Surrogate-model predictions

Within ML-estimated HSE06, a nearest-neighbor pair of interstitial Cu and a V_O vacancy in monoclinic ZrO2 (space group P21/c) (remark: shallow levels aren't counted) is found to have a +1/0 level relative to the VBM of 4.62 eV.